According to ML-r2SCAN, the Cu6BN (0001) surface (P-3m1, trigonal) has a DFT-r2SCAN H2O adsorption energy of -0.50 eV.